compound  space group  theory  remark  result
LaZn3As3  Ama2  ML-r²SCAN  -  static permittivity 26.1
Er$_5$Si$_3$–GaN(10$\bar{1}$0) interface  -  ML-r2SCAN with HSE06 band edges  this method failed a lab check; 4f levels left out  electron barrier 0.76 eV
amorphous SiBaO$_x$N$_y$ (Si:Ba = 83:17, O:N = 60:40)  -  ML-r2SCAN+rVV10  a learned potential made the glass  Young's modulus 98 GPa
amorphous SiAlO$_x$N$_y$ (Si:Al = 92:8, O:N = 74:26)  -  ML-HSE06  a learned potential made the glass  estimated gap with tail states 4.91 eV